Estimated by a model fitted to DFT

Calculations on MgCu2(110) on top of Ba3MgNb2O9(11-20) with ML-r2SCAN+rVV10 (remark: this method failed a lab check: work of separation) yield a work of separation of 1.26 J/m².
Calculations on Fd-3m YNi2(110) on P63mc AlN(11-20) with ML-r2SCAN+rVV10 (remark: this method failed a lab check: work of separation) yield a work of separation of 2.35 J/m².
Calculations on P6/mmm ThNi2(10-10) on Ibam Ba2ZnSb2(110) with ML-r2SCAN+rVV10 (remark: this method failed a lab check: work of separation) yield a work of separation of 1.56 J/m².
With ML-r2SCAN+rVV10, we obtain for Au(001) on top of corundum-type In2O3(0001) (remark: this method failed a lab check: a work of adhesion's change between two substrates) a work of separation of 1.13 J/m².
With ML-r2SCAN+rVV10, we obtain for BaSnF6(01-12) on top of trigonal GeO2(01-11) a work of separation of 1.35 J/m².
With ML-r2SCAN+rVV10, we obtain for TiN(100) on top of YP(100) a work of separation of 0.95 J/m².
Calculations on P-6m2 ZrTe(10-10) on R-3m Bi2Te3(0001) with ML-r2SCAN+rVV10 (remark: this method failed a lab check: work of separation) yield a work of separation of 0.31 J/m².
Calculations on ZrIr3(110) on top of In(110) with ML-r2SCAN+rVV10 yield a work of separation of 3.57 J/m².
Calculations on P21/c Co2Al9(001) on I-42d MgGeAs2(001) with ML-r2SCAN+rVV10 (remark: this method failed a lab check: work of separation) yield a work of separation of 2.2 J/m².
With ML-r2SCAN+rVV10, we obtain for Pm-3m CoGa(110) on Pbam Bi2Al4O9(100) (remark: this method failed a lab check: work of separation) a work of separation of 0.45 J/m².
With ML-r2SCAN+rVV10, we obtain for I4/mmm HfH2(101) on P63/mmc Ti2AlN(10-10) a work of separation of 1.46 J/m².
With ML-r2SCAN+rVV10, we obtain for PtSb(10-10) on top of BaZnF4(010) (remark: this method failed a lab check: work of separation) a work of separation of 0.29 J/m².